Output of a DFT surrogate for materials that may not exist (not simulated directly)

When Zr5Te4(110) (I4/m)/SrZrO3(110) (Pm-3m) is calculated with ML-r²SCAN+rVV10 (remark: this method failed a lab check), the W_sep is 1.01 J/m2.
When Sr2Nb5O9(001) (P4/mmm)/NiSi2(111) (Fm-3m) is calculated with ML-r²SCAN+rVV10 (remark: this method failed a lab check), the W_sep is 1.40 J/m2.